CdAu2Sb2 [I4/mmm] / ML-r2SCAN+rVV10 / interband contribution to ε_2 at 5 eV: 4.66
C5H12AlN [P1] / ML-r2SCAN+rVV10 / estimated dE_g/d ln V: -1.38 eV
SbAsSe [Pnma], 300 K / ML-r2SCAN+rVV10 / median relaxation time τ of the heat carriers: 8.4 ps
K2CeTe3O12 [R-3m] / ML-r2SCAN / spacing of the two lowest conduction bands in the spin channel of the CBM: 0.25 eV